Rough figures, taken from calculations and perturbed at random.

At the approximate DFT (r2SCAN) level, the binding energy (positive means attraction) for Fe_Ga′ + H_i^• -> (Fe_Ga-H_i)^× for the Fe_Ga-H_i associate in β-Ga2O3 (C2/m) is 1.04 eV.
For MgSe/Cd0.875Mg0.125S on CdS(001), the hole barrier from the first layer into the second layer at the approximate HSE06+SOC level of theory is 0.0 eV.
System: N on O's site next to Si on Hf's site in HfO2 (Pca21); functional: approximate hybrid DFT (HSE06); (1+/1−) charge transition level above the VBM: about 2.1 eV.
The approximate hybrid DFT (HSE06) binding energy (positive means attraction) for neutral pair from neutral constituents for the In_Sn-Na_Sn associate in α-SnO (P4/nmm) is 0.06 eV.
Approximate DFT (r2SCAN) puts the Gibbs energy of GB segregation for C solute in Ir at 900 K at -1.34 eV.
The value we adopt for the approximate DFT (r2SCAN) segregation energy relative to bulk silicon of substitutional S on Ge or Si sites at the Si0.75Ge0.25/Si(001) interface (1.69×10¹⁴ cm⁻²) (remark: the alloy is an ordered stand-in) is -0.07 eV.
